Estimates for ideal, clean interfaces

* Ba4Sb2O(001)/YTaO4(001): ML-estimated r2SCAN+rVV10 ideal work of separation 0.9 J/m2
* Pnma TiB(001) on P4/mmm Ba2Nb5O9(001): ML-estimated r2SCAN+rVV10 ideal work of separation 3.5 J/m2
* LaMg3(100)/Ge2ON2(110): ML-estimated r2SCAN+rVV10 (remark: this method failed a lab check: work of separation) ideal work of separation 3.2 J/m2
* Zn(0001)/ZnGa2O4(001) (spinel structure) interface: ML-estimated r2SCAN+rVV10 (remark: this method failed a lab check: a work of adhesion's change between two substrates) ideal work of separation 1.1 J/m2
* Fd-3m ScNi2(111) on Fm-3m Al(111): ML-estimated r2SCAN+rVV10 ideal work of separation 4.4 J/m2
* Pt2Ge(10-11)/CuAu(101): ML-estimated r2SCAN+rVV10 ideal work of separation 2.5 J/m2
* TiB2(10-11)/CoSn2(101): ML-estimated r2SCAN+rVV10 ideal work of separation 2.2 J/m2
* Fm-3m MgO(100) on Fm-3m LaP(100): ML-estimated r2SCAN+rVV10 ideal work of separation 0.6 J/m2
* PtGe(001)/Ir(100): ML-estimated r2SCAN+rVV10 ideal work of separation 3.7 J/m2
* Co2Si(101)/YSF(0001): ML-estimated r2SCAN+rVV10 (remark: this method failed a lab check: work of separation) ideal work of separation 0.9 J/m2
* SiSe2(010)/Ga4GeO8(001): ML-estimated r2SCAN+rVV10 ideal work of separation 0.3 J/m2
* TiAl(110)/Cs2S3(110): ML-estimated r2SCAN+rVV10 (remark: this method failed a lab check: work of separation) ideal work of separation 0.9 J/m2
* Ag(111)/Pd2Ge(10-10): ML-estimated r2SCAN+rVV10 ideal work of separation 2.3 J/m2
* Zr5Al3C(10-10)/orthorhombic BaTiO3(100): ML-estimated r2SCAN+rVV10 (remark: this method failed a lab check: work of separation) ideal work of separation 2.4 J/m2
* Pmmn CuTe(001) on Pnnm CrB4(101): ML-estimated r2SCAN+rVV10 ideal work of separation 0.7 J/m2
* R3m MoS2(0001) on P21/c LaTaO4(100): ML-estimated r2SCAN+rVV10 ideal work of separation 0.5 J/m2
* R-3m HgIn(01-12) on R-3m KLaS2(10-11): ML-estimated r2SCAN+rVV10 (remark: this method failed a lab check: work of separation) ideal work of separation 0.6 J/m2
* V3Si(100)/Pd(100): ML-estimated r2SCAN+rVV10 ideal work of separation 4.7 J/m2
* LaZn(100)/ZnGeN2(010): ML-estimated r2SCAN+rVV10 (remark: this method failed a lab check: work of separation) ideal work of separation 3.1 J/m2
* P6/mmm NbAu2(11-20) on I41/amd TiO2(112): ML-estimated r2SCAN+rVV10 (remark: this method failed a lab check: work of separation) ideal work of separation 1.4 J/m2
* PrB6(111)/TmAu(111): ML-estimated r2SCAN+rVV10 ideal work of separation 2.1 J/m2
* SiTe2(01-11)/TiO2(112) [I41/amd]: ML-estimated r2SCAN+rVV10 (remark: this method failed a lab check: work of separation) ideal work of separation 0.5 J/m2
* C2/m CuAl(10-1) on Pm-3m ScRh3(100): ML-estimated r2SCAN+rVV10 ideal work of separation 4.8 J/m2
* KPrO2(10-14)/BiAlO3(11-20): ML-estimated r2SCAN+rVV10 ideal work of separation 1.1 J/m2